Machine-learning estimates, not calculations

antiperovskite Ti<sub>3</sub>InN(111)/cubic Pd<sub>3</sub>Sn(111) by surrogate r²SCAN+rVV10 => work of separation per unit area 3.85 J/m^2
cubic YB<sub>12</sub>(110)/orthorhombic GaO<sub>2</sub>H(100) by surrogate r²SCAN+rVV10 (remark: this method failed a lab check: work of separation) => work of separation per unit area 2 J/m^2